{"formula": "LaAu2Al2", "sg": "I4/mmm", "xc": "ML-r²SCAN", "plasma frequency [eV]": 5.39}
{"formula": "Ba2CeO6Sn", "sg": "Fm-3m", "xc": "ML-r²SCAN", "hole mass [m_e]": 1.80}
{"formula": "C3HfTa2", "sg": "P-3m1", "xc": "ML-r²SCAN", "resistivity at 300 K [μΩ cm]": 19.5}
{"formula": "I4/mcm TiSb2(110) on I4/mmm Ca4Sb2O(001)", "xc": "ML-r2SCAN+rVV10 with HSE06 band edges", "remark": "this method failed a lab check", "electron barrier [eV]": 0.83}
{"formula": "Al3Ba3Dy3S8Te4", "sg": "C2/m", "xc": "ML-r²SCAN", "electronic permittivity by r2SCAN": 5.70}
{"formula": "germanium/InAlAs (25% In) heterostructure, (001) orientation, at the in-plane lattice constant of Si0.15625Ge0.84375", "xc": "ML-HSE06 with spin–orbit coupling", "remark": "this method failed a lab check", "hole barrier from the first layer into the second [eV]": 0.92}
{"formula": "Rb(C4H4N2)(NO2)", "sg": "C2/c", "xc": "ML-HSE", "electronic permittivity": 2.50}
{"formula": "Im-3m Nb(111) on P-421m BaTe3(100)", "xc": "ML-r2SCAN+rVV10 with HSE06 band edges", "remark": "this method failed a lab check", "electron barrier [eV]": 0.84}
{"formula": "P63/mmc Ti3SiC2(0001) on Pnma YCuS2(100)", "xc": "ML-r2SCAN+rVV10", "remark": "this method failed a lab check", "work of separation [J/m²]": 2.45}
{"formula": "a-Be0.8Lu0.2O1.1 deposited on gallium arsenide", "xc": "ML-r2SCAN with hybrid band edges", "remark": "a learned potential made the glass; this method failed a lab check", "electron barrier [eV]": 2.86}
{"formula": "LaZn2", "sg": "Imma", "xc": "ML-r²SCAN", "resistivity at 300 K [μΩ cm]": 89}
{"formula": "BaGa2Se4", "sg": "Cccm", "xc": "ML-r2SCAN+rVV10", "hole mass [m_e]": 0.92}